Estimates for ideal, clean interfaces

Y2C(0001) [R-3m]/TiO2(101) [I41/amd] by ML-estimated r2SCAN+rVV10 (remark: this method failed a lab check: work of separation) -> work of separation 2.68 J/m²
CaTi2O4(001) [Cmcm]/TiAlN2(001) [P4/mmm] [rock salt (100)] by ML-estimated r2SCAN+rVV10 -> work of separation 2.22 J/m²
NiSb(0001) [P63/mmc]/FeCo(110) [Pm-3m] by ML-estimated r2SCAN+rVV10 -> work of separation 3.5 J/m²
SrHfO3(010) [Pnma]/BaSrTi2O6(110) [I4mm] [perovskite (100)] by ML-estimated r2SCAN+rVV10 -> work of separation 3.11 J/m²
Sr2Sn(001) [Pnma]/SiS2(010) [Ibam] by ML-estimated r2SCAN+rVV10 -> work of separation 0.46 J/m²
Fm-3m SnTe(100) on I-42d AgInSe2(101) by ML-estimated r2SCAN+rVV10 -> work of separation 0.52 J/m²
interface between Pd(111) and BaO-terminated cubic perovskite-structured BaTiO3(001) by ML-estimated r2SCAN+rVV10 (remark: this method failed a lab check: a work of adhesion's change between two substrates) -> work of separation 0.89 J/m²
HfIr3(110) [Pm-3m]/MoO2(101) [P42/mnm] by ML-estimated r2SCAN+rVV10 -> work of separation 3.23 J/m²